Calculated results with some random noise added

monoclinic HfO2, N at an O site paired with an extra, interstitial Li atom by approximate HSE06 => position of the +3/+2 level above the VBM 1.2 eV